Estimates, from a fitted model

# ML-estimated thermal conductivity [W/(m K)]; ML-estimated Debye temperature θ_D [K]
Al₂GeO₅ 8 720
Gd₂Mn₂O₇ 4.2 530
TbScS3 (Pnma) 1.5 330
Co₃Mo₅Se₁₄S₂ 3.4 220
Cd0.86Sr0.14F2 1.7 310
Ru₂Co(PO₄)₂ 4.0 430
TiHfSnCo2 10 360
LiY₀.₄₈Lu₀.₅₂F₄ 4.2 390
La₂Zr₄O₁₁ 2.8 490
DyBiSe3 (Cc) 0.66 190
ZnSnP₀.₂₈As₁.₇₂ 2.5 290
BaIn₂SiS₆ 0.77 240
rhombohedral ZnMg₀.₉₇Cu₀.₀₃C₂O₆ (R3̄) 4.7 590
DySe₄P 1.7 190
monoclinic FeNiO₃ (P2₁/c) 9 560
IrTe5 5.5 180
SrMg₂P₂ 6.9 420
Mn₄Be₃Si₃SeO₁₂ 3.9 570
CdGa₂GeS₆ 1.5 270
In₀.₂Al₀.₈As 12 350
RbLu₇Se₁₁ 1.7 200
TiZr₂Si₃ 20 560
Yb₃Cr₃Ga₅B₃O₂₁ 3.5 510
Ta0.04Nb0.96S2 10 300
Cd2.78In0.22Si2 (I41/acd) 14 250
ZrRhIn 9 260
MnSbSe3 1.5 180
Sr₀.₈₅Ba₀.₁₅Br₂ 0.71 170
CaSbPbS4F7 0.80 210
ZnCl1.97Tl0.03 1.6 180
Co₁.₄₆Zn₁.₅₄O₄ 5.1 430
TeBr₄ 0.54 110